Estimates from a network trained on simulations for possibly hypothetical materials.

Calculations on amorphous Te68S23Ga9 with ML-r2SCAN (remark: a learned potential made the glass) yield a low-frequency dielectric constant of 30.0.